Machine-learning estimates, not calculations

Crystal & Case & Theory & Binding energy (Fermi level at the conduction band's bottom) [eV] \\
\hline
bixbyite Sc2O3 & complex of substitutional In on the Sc sublattice and interstitial F & surrogate HSE06 & -0.08 \\